rhombohedral Bi<sub>6</sub>TeO<sub>12</sub> (space group No. 148), Bi-on-Te antisite defect (BiTe), in the growth limit that most favours this defect by ML-r2SCAN+rVV10 with HSE06 band edges (remark: further charges may be stable) → energy of defect formation with the Fermi level at the gap centre 0.61 eV
monoclinic Cu<sub>2</sub>CdGeTeS<sub>3</sub> (space group No. 8), Co atom occupying a Ge lattice site (CoGe) by an ML model of the study of a defect (r2SCAN, against HSE06's band edges) (remark: further charges may be stable) → mid-gap defect formation energy in the most favourable chemical-potential limit 1.11 eV
monoclinic CaGeZrO<sub>5</sub> (space group No. 15), Zr-on-Ge antisite defect (ZrGe), in the growth limit that most favours this defect by ML-r2SCAN with HSE06 band edges (remark: further charges may be stable) → energy of defect formation with the Fermi level at the gap centre 0.97 eV
InGa3O6 (space group P-1), Al on Ga's site by an ML model of the study of a defect (r2SCAN, against HSE06's band edges, with one trapped carrier's self-interaction removed) (remark: further charges may be stable) → mid-gap defect formation energy in the most favourable chemical-potential limit -0.04 eV
triclinic LiGeSe<sub>2</sub> (space group No. 2), N atom occupying a Se lattice site (NSe), in the growth limit that most favours this defect by ML-r2SCAN with HSE06 band edges (remark: further charges may be stable) → energy of defect formation with the Fermi level at the gap centre 2.34 eV
rhombohedral CuYO<sub>2</sub> (space group No. 166), Br interstitial (Br<sub>i</sub>), in the growth limit that most favours this defect by ML-r2SCAN with HSE06 band edges (remark: further charges may be stable) → energy of defect formation with the Fermi level at the gap centre 2.78 eV
rhombohedral KSmS<sub>2</sub> (space group No. 166), Se atom occupying a S lattice site (SeS) by an ML model of the study of a defect (r2SCAN+rVV10, against HSE06's band edges, with one trapped carrier's self-interaction removed) (remark: further charges may be stable) → mid-gap defect formation energy in the most favourable chemical-potential limit 0.25 eV
orthorhombic AgInSe<sub>2</sub>, vacant Se site (VSe), in the growth limit that most favours this defect by ML-r2SCAN with HSE06 band edges (remark: further charges may be stable) → energy of defect formation with the Fermi level at the gap centre 1.55 eV
Na2O10Te2U (space group C2/m), uranium-on-sodium antisite, in the growth that favours it most by ML-r2SCAN with HSE06 band edges (remark: further charges may be stable) → energy of defect formation with the Fermi level at the gap centre 2.63 eV
monoclinic AlN (space group No. 11), H interstitial (H<sub>i</sub>), in the growth limit that most favours this defect by ML-r2SCAN with HSE06 band edges (remark: further charges may be stable) → energy of defect formation with the Fermi level at the gap centre 2.04 eV
tetragonal Cu<sub>2</sub>CdSiTe<sub>4</sub> (space group No. 121), vacant Cd site (VCd), in the growth limit that most favours this defect by ML-r2SCAN+rVV10 with HSE06 band edges (remark: further charges may be stable) → energy of defect formation with the Fermi level at the gap centre 0.37 eV
MgZnTe2 (space group Cm), Te vacancy, in the growth that favours it most by ML-r2SCAN+rVV10 with HSE06 band edges (remark: further charges may be stable) → energy of defect formation with the Fermi level at the gap centre 2.54 eV
orthorhombic SmOF (space group No. 58), F-on-O antisite defect (FO), in the growth limit that most favours this defect by ML-r2SCAN with HSE06 band edges (remark: further charges may be stable) → energy of defect formation with the Fermi level at the gap centre -1.25 eV
BaSrMo2O8 (space group I-4m2), interstitial Sn by an ML model of the study of a defect (r2SCAN, against HSE06's band edges) (remark: further charges may be stable) → mid-gap defect formation energy in the most favourable chemical-potential limit 1.35 eV
rhombohedral NaTaO<sub>3</sub> (space group No. 161), Ta self-interstitial (Ta<sub>i</sub>), in the growth limit that most favours this defect by ML-r2SCAN with HSE06 band edges (remark: further charges may be stable) → energy of defect formation with the Fermi level at the gap centre -2.72 eV
Cu2MgGeTe2S2 (space group C2), Mg vacancy, in the growth that favours it most by ML-r2SCAN with HSE06 band edges (remark: further charges may be stable) → energy of defect formation with the Fermi level at the gap centre 0.75 eV